Predictions of a model fitted to DFT for real and hypothetical materials (not calculations).

1. monoclinic Y6Au2In (space group C2/m): ML-r2SCAN meta-GGA states at the Fermi level 0.72 per eV per atom
2. triclinic AgSi23O48 (space group P1): ML-r2SCAN meta-GGA size of hydrostatic d 2.51 pC/N
3. Cs2CaF4 (space group I4/mmm): ML-HSE06 hybrid DFT refractive index 1.471
4. monoclinic Cs2Nb3O5Cl7 (space group C2/c): ML-r²SCAN with spin–orbit coupling conduction spin splitting coefficient α 0.0000 eV Å